Estimates, from a fitted model

For each compound: ML-estimated Debye temperature θ_D [kelvins]; ML-estimated shear modulus [GPa]; ML-estimated bulk modulus K [GPa]
CuMg$_2$InSe$_4$ | 240, 18.9, 53
gadolinium monoxide | 370, 82, 150
Mo5P1.46B1.54 | 470, 127, 279
DyPt₂In | 210, 41.7, 127
AlGa$_4$Co$_4$Ir$_2$ | 370, 79, 205
Sr$_2$NiO$_3$ | 440, 62, 111
YbNi$_2$In | 240, 40.4, 108
Na2Ta2Ge2O | 250, 44.9, 87
CoNi$_3$C | 380, 72, 214
Zr6AgIr5 (Immm) | 250, 52, 169
tetragonal Al$_3$Sr (#139) | 360, 32.7, 52
Nb3Pr7 (P63mc) | 170, 17.4, 44.8
Si$_2$AgRu$_2$ | 370, 82, 178
CoBi | 240, 54, 107
Pd$_{0.1}$Rh$_{0.9}$ | 440, 127, 252
Tb$_2$Nb$_2$Tl$_2$VPt | 200, 38.4, 111